Neural-network predictions (not simulated directly)

Ca₂BN₂Br in Pnma; ML-r²SCAN; predicted band gap Eg: 3.68 eV
Ti₂InCu₂Ge₂Au₅ in P4/mmm; ML-r²SCAN; predicted band gap Eg: 0.00 eV
ScZrInNi in F4̄3m; ML-r²SCAN; predicted band gap Eg: 0.00 eV
C₄H₅CdClN₂O₃ in P2₁/c; ML-r2SCAN+rVV10; predicted band gap Eg: 4.09 eV
Ta₂TiNb₂Sn₄Te₄Se₈ in Cmmm; ML-r²SCAN; predicted band gap Eg: 0.00 eV
BaCaZr₂O₆ in Cmmm; ML-r²SCAN; predicted band gap Eg: 3.64 eV
Tb₂P₄Pt₄Pb in P6/mmm; ML-r²SCAN (remark: 4f levels left out); predicted band gap Eg: 0.00 eV
RuIr₃Te₈ in P3̄m1; ML-r²SCAN; predicted band gap Eg: 0.00 eV